Machine-learning estimates, not calculations

1. sapphire (alumina), aluminum-site gallium paired with oxygen-site sulfur: ML-estimated HSE06 (remark: shallow levels aren't counted) transition level above valence band (+2/0) 1.59 eV
2. 4H-silicon carbide, silicon-site zinc paired with a silicon vacancy: ML-HSE06 (remark: shallow levels aren't counted) transition level above valence band (-1/-2) 1.44 eV
3. wurtzite aluminum nitride (P6₃mc), aluminum-site hafnium paired with an iron interstitial defect: ML-estimated HSE06 (remark: shallow levels aren't counted) transition level above valence band (+3/+2) 0.51 eV
4. monoclinic hafnium oxide (P2₁/c), copper interstitial defect paired with a copper interstitial defect: surrogate HSE06 (remark: shallow levels aren't counted) transition level above valence band (+2/0) 4.41 eV